Estimates from a network trained on simulations (not calculations).

compound; space group; case; theory; remark; result
In(101)/RuAs₂(101) junction; -; -; ML-r2SCAN+rVV10; this method failed a lab check; work of separation 1.77 J/m²
monoclinic Sr₇Sc₁₀Ga₆Fe₂Ir₂₈; No. 12; -; ML-r2SCAN meta-GGA; -; formation energy -0.69 eV per atom
monoclinic YCuTeS; No. 14; vacancy on the sulfur sublattice, under the most favorable growth conditions for the defect; ML-r2SCAN with HSE06 band edges; further charges may be stable; formation energy with Fermi level in mid gap 2.44 eV
tetragonal ScVCuGeO₇; No. 96; -; ML-r2SCAN+U; -; shear modulus 65 GPa
TaSn2 on AlN(10-10); -; -; ML-r2SCAN meta-GGA; -; interface energy 2.15 J/m²
a-In-Lu-O-N (cation ratio In:Lu = 90:10, N/(N+O) = 0.38); -; -; ML-r2SCAN+rVV10; a learned potential made the glass; formation energy -1.30 eV/atom
CaSnO3/NaSbO3 on KTaO3(001); -; -; an ML model of a dielectric-dependent hybrid with spin–orbit coupling; this method failed a lab check; hole barrier from the first layer into the second -0.13 eV
ZnₓCd₁₋ₓSe (x = 0.4375)/Al₀.₃₇₅Ga₀.₆₂₅As₀.₅₆₂₅Sb₀.₄₃₇₅ heterojunction, strained to InAs₀.₃₁₂₅P₀.₆₈₇₅ (001); -; -; ML-HSE06 with spin–orbit coupling; this method failed a lab check; hole barrier from the first layer into the second -1.10 eV